1. Al2ScF8 (C2/c): ML-r²SCAN+U+rVV10 (remark: without LO-TO splitting) highest Γ-point phonon frequency 728 cm⁻¹
2. Rb2MgSn2S6 (C2/m): ML-r²SCAN+rVV10 (remark: without LO-TO splitting) highest Γ-point phonon frequency 340 cm⁻¹
3. CsNaZrCl6 (P-31c): ML-r²SCAN+rVV10 (remark: without LO-TO splitting) highest Γ-point phonon frequency 330 cm⁻¹
4. Pb4Sn2NbAsO13 (C2): ML-r²SCAN (remark: without LO-TO splitting) highest Γ-point phonon frequency 811 cm⁻¹
5. CaBi2Ta2O9 (I4/mmm): ML-r²SCANh (remark: without LO-TO splitting) highest Γ-point phonon frequency 874 cm⁻¹
6. BiSbB6O12 (P2): ML-r²SCAN+rVV10 (remark: without LO-TO splitting) highest Γ-point phonon frequency 1530 cm⁻¹
7. AgLaAl4S8 (P-42m): ML-r²SCAN (remark: without LO-TO splitting) highest Γ-point phonon frequency 502 cm⁻¹
8. ordered Sr0.2Ca0.8Ag (P4/mmm): ML-r²SCAN (remark: without LO-TO splitting) highest Γ-point phonon frequency 174 cm⁻¹
9. LaSeP (P63/mmc): ML-r²SCAN (remark: without LO-TO splitting) highest Γ-point phonon frequency 369 cm⁻¹
10. BaCr(AsO4)2 (C2/m): ML-r²SCAN+U (remark: without LO-TO splitting) highest Γ-point phonon frequency 937 cm⁻¹
11. Sr12Ti32VCo19Ir6 (Fm-3m): ML-r²SCAN (remark: without LO-TO splitting) highest Γ-point phonon frequency 324 cm⁻¹
12. KCa2W2ReO12 (C2/c): ML-r²SCANh (remark: without LO-TO splitting) highest Γ-point phonon frequency 990 cm⁻¹